Properties predicted by machine learning for known or invented materials (not first-principles results).

The Ca–W antisite pair in triclinic CaW$_2$O$_5$ in P$\bar{1}$, triclinic (charge: 0) was studied in ML-r²SCAN, where its ΔE for site exchange of a nearby atom pair equals 3.46 eV.

The Ba–Cu antisite pair in orthorhombic BaCuTi$_2$O$_6$ in P2$_1$2$_1$2$_1$, orthorhombic (charge: 0) was studied in ML-r²SCAN, where its ΔE for site exchange of a nearby atom pair equals 3.06 eV.

The Li–Rb antisite pair in trigonal Rb$_2$Li$_2$ThTe$_4$ in P$\bar{3}$1m, trigonal (charge: 0) was studied in ML-r2SCAN+rVV10, where its ΔE for site exchange of a nearby atom pair equals 1.53 eV.

The Au–Re antisite pair in cubic Re$_3$Au in Pm$\bar{3}$n, cubic (charge: 0) was studied in ML-r²SCAN, where its ΔE for site exchange of a nearby atom pair equals 0.81 eV.

Ru and Si on each other's sites in YRu2Si2 in I4/mmm (charge: 0) was studied in ML-r²SCAN, where its ΔE for site exchange of a nearby atom pair equals 3.79 eV.

Within ML-r²SCAN, the Ru–Ge antisite pair in orthorhombic Ru$_5$Ge$_3$ in Pbam, orthorhombic (charge: 0) is found to have a ΔE for site exchange of a nearby atom pair of 0.90 eV.

The Si–As antisite pair in cubic SiAs$_4$Se$_8$ in F$\bar{4}$3m, cubic (charge: 0) was studied in ML-r2SCAN+rVV10, where its ΔE for site exchange of a nearby atom pair equals 1.54 eV.

Within ML-r²SCAN, the Cu–Fe antisite pair in tetragonal FeCuSb in P4/nmm, tetragonal (charge: 0) is found to have a ΔE for site exchange of a nearby atom pair of 0.39 eV.